{"formula": "ZrFeMo6", "sg": "P21", "case": "(001) surface", "xc": "ML-DFT-r2SCAN", "work function [eV]": 4.24}
{"formula": "(031)-oriented GeY3 surface", "sg": "Pnma, #62", "xc": "ML-DFT-r2SCAN", "work function [eV]": 3.22}
{"formula": "(130)-oriented Rh2ScTe2Y surface", "sg": "Ibam, #72", "xc": "ML-r2SCAN+rVV10", "work function [eV]": 3.56}
{"formula": "(011)-oriented GaHfPt surface", "sg": "Cmcm, #63", "xc": "ML-DFT-r2SCAN", "work function [eV]": 4.03}